Estimates, from a fitted model

# ML-estimated band gap [eV]; ML-estimated Debye temperature [K]; ML-estimated highest zone-centre phonon frequency [cm⁻¹]; ML-estimated bulk modulus [GPa]; ML-estimated static dielectric constant
GdSb2H4 1.16, 231, 1802, 34.0, 17.4
Cd₄S₇ 2.31, 253, 417, 66, 14.5
Cd5In2Se8 1.67, 174, 214, 40.1, 9.9
RbAg₅(AsS₄)₂ 1.99, 193, 414, 39.2, 9.5
Sr₂Mg(BO₂)₆ 7.32, 525, 1551, 75, 7.0
BaGeS₃ 3.06, 227, 449, 30.0, 10.5
Y0.08HfSc0.92S4Ag 1.73, 248, 375, 77, 19.4
Yb₂Te₀.₂S₂.₈ 1.96, 246, 304, 74, 15.1
BaMn₂As₁.₉N₀.₁ 0.79, 255, 286, 47.2, 21.2
NdIO 4.45, 203, 451, 39.0, 12.2
Cr₂CdTe₄ 0.68, 189, 242, 59, 13.4
Hg₂.₈Zn₀.₂N₂ 0.97, 150, 584, 76, 16.3
Bi₂SeCl₀.₀₆I₁.₉₄O₁₁ 3.69, 230, 878, 50, 20.0
Al₄SnSe₇ 2.94, 228, 411, 29.2, 13.1
CuTi₁.₆Fe₀.₄S₄ 0.36, 361, 394, 95, 27.5
Nd₂ZnNCl₅ 3.76, 236, 538, 47.2, 11.7